Estimates, from a fitted model

ML-estimated volume per atom [Å³]
Li2KBS3, 21
SrSiGeSe5, 27
Dy2Pt2Pb [P4/mbm], 22
RbAsS2 [C2/c, No. 15], 29
Na2TiSi4Rb4O13, 14.9
BaDy2CoS5, 22
La3PbSi [Pm-3m, No. 221], 31
BaGa2Se6, 28
ErIn6Fe6, 17.3
I0.6Br0.4 [Cmce], 40
FeCu2H5SN2O2, 10.9
LiInRh, 15.6
CeIZn2, 26
SnBHO4, 10.0
RbY(SO4)2, 14.2
AlMo4Se8, 20